Estimated by a model fitted to DFT

crystal & space group & case & theory & migration barrier [eV] \\
\hline
ZrO2 & P42/nmc & Ga migration by the interstitial mechanism, tetragonal, charge +3 & ML-estimated HSE06 hybrid DFT & 1.92 \\